| Compound | Symmetry | Method | Predicted band gap [eV] |
|---|---|---|---|
| triclinic Ti16Ge3TeO40 | P1 | ML-r²SCANh | 2.6 |
| ZnAg2SbSe4 | I222 | ML-r²SCAN+rVV10 | 0.0 |
| orthorhombic AuRb2BrF8 | Immm | ML-r2SCAN meta-GGA | 2.7 |
| monoclinic Cu(C5H3O2N2)(N3) | C2/c | ML-r²SCAN+rVV10 | 1.6 |